Estimated by a model fitted to DFT

Task: estimate the estimated r2SCAN+rVV10 result for HfB2(11-20) (P6/mmm)/SnWO4(010) (Pnna) (remark: this method failed a lab check: work of separation).
Answer: work of separation 1.7 J/m²

Task: estimate the estimated r2SCAN+rVV10 result for ZrRu(100) (Pm-3m)/TaNi2(001) (I4/mmm).
Answer: work of separation 5.6 J/m²

Task: estimate the estimated r2SCAN+rVV10 result for PrH2(111) (Fm-3m)/AlTi4N3(0001) (P63/mmc).
Answer: work of separation 2.4 J/m²

Q: What does estimated r2SCAN+rVV10 give for Cmce Ga(111) on Pm-3n Mo3Ga(110)?
A: The work of separation is 4.4 J/m².

Q: What does estimated r2SCAN+rVV10 give for NiSi(001) (Pnma)/LaZn(100) (Pm-3m)?
A: The work of separation is 3 J/m².

Q: What does estimated r2SCAN+rVV10 give for Pm-3m PdCu3(100) on Pnma SrHfO3(010) (remark: this method failed a lab check: work of separation)?
A: The work of separation is 1.5 J/m².

Q: What does estimated r2SCAN+rVV10 give for TiRe(100) (Pm-3m)/CaMg2As2(0001) (P-3m1) (remark: this method failed a lab check: work of separation)?
A: The work of separation is 2 J/m².

Task: estimate the estimated r2SCAN+rVV10 result for CrB4(100) (Pnnm)/Ru(10-10) (P63/mmc).
Answer: work of separation 5.5 J/m²

Q: What does estimated r2SCAN+rVV10 give for ZnGeP2(100) (I-42d)/SrMoO4(001) (I41/a)?
A: The work of separation is 0.5 J/m².

Task: estimate the estimated r2SCAN+rVV10 result for ZrSiS(001) (P4/nmm)/Ir(100) (Fm-3m).
Answer: work of separation 2.5 J/m²

Q: What does estimated r2SCAN+rVV10 give for the orthorhombic perovskite-structured LaGaO3(100)–Be(0001) interface (remark: this method failed a lab check: a work of adhesion's change between two substrates)?
A: The work of separation is 1.4 J/m².

Q: What does estimated r2SCAN+rVV10 give for YSi2(001) (I41/amd)/MgGeP2(110) (I-42d) (remark: this method failed a lab check: work of separation)?
A: The work of separation is 1.2 J/m².

Q: What does estimated r2SCAN+rVV10 give for CsGeI3(11-20) (R3m)/Zn2V2O7(110) (C2/m)?
A: The work of separation is 0.3 J/m².

Q: What does estimated r2SCAN+rVV10 give for Pm-3m Pd3Sn(100) on P-3m1 La2O3(0001) (remark: this method failed a lab check: work of separation)?
A: The work of separation is 1.1 J/m².

Task: estimate the estimated r2SCAN+rVV10 result for Pnma YScO3(100) on R-3c LaAlO3(11-20).
Answer: work of separation 3.5 J/m²

Task: estimate the estimated r2SCAN+rVV10 result for the ζ-Fe2N-structured Mo2C(101)–TiAl(101) interface (remark: this method has passed no lab check, and failed one on pairs that react).
Answer: work of separation 4.3 J/m²